Machine-learning estimates, not calculations

{"formula": "β-trisilicon tetranitride", "case": "diffusion of interstitial Re, +1 charge state", "xc": "ML-estimated hybrid DFT (HSE06)", "migration barrier [eV]": 1.11}
{"formula": "bulk 2H-tungsten(IV) sulfide", "case": "diffusion of interstitial Cl, +1 charge state", "xc": "surrogate DFT (r2SCAN)", "migration barrier [eV]": 0.84}
{"formula": "zinc blende ZnS", "case": "diffusion of interstitial Cu, +2 charge state", "xc": "ML-predicted hybrid DFT (HSE06)", "migration barrier [eV]": 0.48}
{"formula": "gallium mononitride", "case": "diffusion of interstitial Fe, neutral", "xc": "ML-predicted DFT (r2SCAN)", "migration barrier [eV]": 0.91}
{"formula": "GaAs", "sg": "F-43m", "case": "Hf migration by the interstitial mechanism, zinc-blende, charge +2", "xc": "estimated DFT (r2SCAN)", "migration barrier [eV]": 1.62}
{"formula": "monoclinic hafnium(IV) oxide", "case": "diffusion of interstitial P, +1 charge state", "xc": "ML-estimated DFT (r2SCAN)", "migration barrier [eV]": 2.31}
{"formula": "bixbyite diindium trioxide", "case": "diffusion of interstitial W, +1 charge state", "xc": "ML-estimated DFT (r2SCAN)", "migration barrier [eV]": 1.75}
{"formula": "magnesium monoxide", "case": "diffusion of interstitial N, neutral", "xc": "ML-DFT (r2SCAN)", "migration barrier [eV]": 1.59}
{"formula": "cadmium(II) telluride", "case": "diffusion of interstitial vanadium, +2 charge state", "xc": "ML-estimated DFT (r2SCAN)", "migration barrier [eV]": 0.99}
{"formula": "rutile tin(IV) oxide", "case": "diffusion of interstitial Hf, +2 charge state", "xc": "estimated DFT (r2SCAN)", "migration barrier [eV]": 1.82}
{"formula": "CaF2", "sg": "Fm-3m", "case": "Nb migration by the vacancy mechanism, fluorite-type, on Ca's site, paired with a vacancy of Ca, charge -1", "xc": "estimated DFT (r2SCAN)", "migration barrier [eV]": 2.59}
{"formula": "hexagonal boron nitride", "case": "diffusion of interstitial Bi, +1 charge state", "xc": "estimated DFT (r2SCAN)", "migration barrier [eV]": 0.27}
{"formula": "monoclinic zirconium(IV) oxide", "case": "diffusion of Zr-site Ca via Zr vacancies, -6 charge state", "xc": "surrogate DFT (r2SCAN)", "migration barrier [eV]": 2.51}
{"formula": "aluminium nitride", "case": "diffusion of interstitial Hf, +2 charge state", "xc": "ML-DFT (r2SCAN)", "migration barrier [eV]": 2.11}
{"formula": "zinc monoselenide", "case": "diffusion of interstitial S, +2 charge state", "xc": "surrogate hybrid DFT (HSE06)", "migration barrier [eV]": 0.92}
{"formula": "InP", "sg": "F-43m", "case": "vanadium migration by the interstitial mechanism, zinc-blende, charge +3", "xc": "ML-DFT (r2SCAN)", "migration barrier [eV]": 1.44}
{"formula": "zinc telluride", "case": "diffusion of interstitial Sb, +3 charge state", "xc": "surrogate DFT (r2SCAN)", "migration barrier [eV]": 1.15}
{"formula": "corundum aluminum(III) oxide", "case": "diffusion of Al-site Nb via Al vacancies, -1 charge state", "xc": "ML-estimated DFT (r2SCAN)", "migration barrier [eV]": 2.76}
{"formula": "iridium", "case": "diffusion of Ir-site Sb via Ir vacancies", "xc": "estimated DFT (r2SCAN)", "migration barrier [eV]": 2.43}
{"formula": "rhombohedral lithium metatantalate", "case": "diffusion of interstitial vanadium, +1 charge state", "xc": "ML-predicted DFT (r2SCAN)", "migration barrier [eV]": 1.76}
{"formula": "3C-carborundum", "case": "diffusion of Si-site F via Si vacancies, neutral", "xc": "estimated DFT (r2SCAN)", "migration barrier [eV]": 6.25}
{"formula": "YF3", "sg": "Pnma", "case": "W migration by the interstitial mechanism, orthorhombic, charge +3", "xc": "ML-DFT (r2SCAN)", "migration barrier [eV]": 2}
{"formula": "zinc monoxide", "case": "diffusion of interstitial Pd, +2 charge state", "xc": "ML-predicted DFT (r2SCAN)", "migration barrier [eV]": 0.91}
{"formula": "Y3Al5O12", "sg": "Ia-3d", "case": "Be migration by the interstitial mechanism, garnet, charge +2", "xc": "ML-estimated hybrid DFT (HSE06)", "migration barrier [eV]": 0.9}